Surrogate-model predictions

compound & symmetry & system & method & E_b (neutral pair from neutral constituents, positive means attraction) [eV] \\
\hline
monoclinic hafnium dioxide & P2₁/c & N–vacancy defect pair (Nᵢ–V_{Hf}) & ML-hybrid DFT (HSE06) & 4.99 \\
3C-silicon carbide & - & Zr–Ge defect pair (ZrC–GeSi) & estimated hybrid DFT (HSE06) & 0.08 \\